## trigonal CuBiTeO₆ [P3̄1c]
ML-r2SCAN results
interband contribution to ε2 at 5 eV: 2.4

## Y3Ni3Si [Cmcm]
ML-r2SCAN results
interband contribution to ε2 at 5 eV: 6.1

## orthorhombic HfZrPt [Pnma]
ML-r2SCAN results
interband contribution to ε2 at 5 eV: 12

## orthorhombic Pt₈FeBi₃ [P2₁2₁2]
ML-r2SCAN results
interband contribution to ε2 at 5 eV: 8.0

## tetragonal Y₄AsS₃ [I4/mmm]
ML-r2SCAN results
interband contribution to ε2 at 5 eV: 5.0

## monoclinic Mg₈ScZnRh [C2/m]
ML-r2SCAN results
interband contribution to ε2 at 5 eV: 2.9

## orthorhombic NbRuRhPt [Pmmm]
ML-r2SCAN results
interband contribution to ε2 at 5 eV: 8.4

## orthorhombic Ta₂NiS₅ [Cmcm]
ML-r²SCAN+rVV10 results
interband contribution to ε2 at 5 eV: 7.2

## Sc4Ir2Si [R-3m]
ML-r2SCAN results
interband contribution to ε2 at 5 eV: 12

## triclinic NiZr₆Ga₂ [P1̄]
ML-r2SCAN results
interband contribution to ε2 at 5 eV: 9

## orthorhombic Zr₂ClN [Cmcm]
ML-r2SCAN results
interband contribution to ε2 at 5 eV: 4.4

## hexagonal ordered BaAl₀.₂In₀.₈ [P6₃mc]
ML-r2SCAN results
interband contribution to ε2 at 5 eV: 3.8

## trigonal Hf₂Sn₆Ir [P3̄m1]
ML-r2SCAN results
interband contribution to ε2 at 5 eV: 10

## Ca2Rh5Si4 [Fmmm]
ML-r2SCAN results
interband contribution to ε2 at 5 eV: 5.9

## orthorhombic Ca₄Mn₃Au [Pmm2]
ML-r2SCAN results
interband contribution to ε2 at 5 eV: 3.7

## orthorhombic CoIrSi₂ [Cmcm]
ML-r2SCAN results
interband contribution to ε2 at 5 eV: 12

## PrRhKGa2 [P4/nmm]
ML-r2SCAN results
interband contribution to ε2 at 5 eV: 4.4

## cubic Tm₆Zn₂CO [Fm3̄m]
ML-r2SCAN results
interband contribution to ε2 at 5 eV: 5.3

## tetragonal Zn₃PdPt₂Rh₁₈ [P4/mmm]
ML-r2SCAN results
interband contribution to ε2 at 5 eV: 4.8

## hexagonal K₃Sc₄Te₈ [P6₃/mmc]
ML-r²SCAN+rVV10 results
interband contribution to ε2 at 5 eV: 7.1

## BaRh2InSn [P4/nmm]
ML-r2SCAN results
interband contribution to ε2 at 5 eV: 4.4

## La4SiSe2S [I4/mmm]
ML-r²SCAN+rVV10 results
interband contribution to ε2 at 5 eV: 6.3

## tetragonal Nb₄LuGe [P4/mcc]
ML-r2SCAN results
interband contribution to ε2 at 5 eV: 11

## trigonal La₂Th₄SnSb₂Ru₉ [P3m1]
ML-r2SCAN results
interband contribution to ε2 at 5 eV: 12